{"formula": "Mn₄Al₃", "sg": "I4/mmm", "case": "Al–Mn antisite pair, charge: 0", "xc": "ML-r²SCAN", "E_f (close antisite pair) [eV]": 0.32}
{"formula": "Mn₂Mg₃Si₃", "sg": "P2₁/c", "case": "Mg–Si antisite pair, charge: 0", "xc": "ML-r²SCAN", "E_f (close antisite pair) [eV]": 1.25}
{"formula": "Tl₄V₈Ge₃Se₂₄", "sg": "P-6", "case": "V–Ge antisite pair, charge: 0", "xc": "ML-r²SCAN", "E_f (close antisite pair) [eV]": 0.99}
{"formula": "Sr₅Si₂Bi₂P", "sg": "I4/mcm", "case": "Si–Sr antisite pair, charge: 0", "xc": "ML-r²SCAN", "E_f (close antisite pair) [eV]": 3.80}